ML estimates for real and hypothetical materials:

lanthanum dititanate (La2Ti2O7) in P21, (10-1) slab, from the bulk band edges; ML-HSE; ionization potential: 6.9 eV
CuAu (101)/rutile-structured germanium dioxide (110) interface; ML-r²SCAN+rVV10 with HSE06 band edges; φBn: 0.5 eV
W3Ti on an amorphous alumina substrate; ML-r²SCAN (remark: a learned potential made the glass; this method failed a lab check); effective metal work function: 3.9 eV
amorphous Al0.33Si0.28Hf0.21Ta0.18O1.925; ML-r²SCAN+rVV10 (remark: a learned potential made the glass); E-modulus: 102 GPa
F-43m ZnS(100) on I-42d MgGeN2(110); ML-r²SCAN+rVV10 with HSE06 band edges; valence band discontinuity ΔEv (positive if higher in ZnS): 0.3 eV
Na3Li3Nb2O8 in Pnma; ML-r²SCAN+U and HSE06; electronic part of the relative permittivity (εel): 2.8
barium manganate(V) (Ba3Mn2O8) in R-3m; ML-HSE; electronic part of the relative permittivity (εel): 3.8
Mg2HgZnSe4 in I-42m, (102) surface; ML-r²SCAN; surface formation energy: 0.4 J/m²